Ga₃Rh₃Ag₂ in #47 / ML-r²SCAN / predicted energy gap 0.00 eV
BaCaSn(001) slab in #62, from the bulk band edges / ML-r²SCAN / ionization potential (IP) 2.31 eV
PbHfO3/LaGaO3 on GdScO3(001) / an ML model of a dielectric-dependent hybrid with spin–orbit coupling (remark: this method failed a lab check) / conduction band step from PbHfO₃ to LaGaO₃ 1.44 eV
V₂O₅ in #62, Mg substitutional on vanadium (Mg_V) / an ML model of the study of a defect (r2SCAN+rVV10, against HSE06's band edges) (remark: further charges may be stable) / ΔEf of the defect at midgap under optimal growth conditions for its formation 3.80 eV